Machine-learning estimates, not calculations

Formula & Method & Remark & Separation work [J/m²] \\
\hline
Cmc21 BaZnF4(010) on I4/mmm Ca4P2O(110) & ML-r²SCAN+rVV10 & - & 0.66 \\
K$_2$PdCl$_4$(001) [P4/mmm] with a TaB(010) [Cmcm] overlayer & ML-r²SCAN+rVV10 & this method failed a lab check: work of separation & 0.43 \\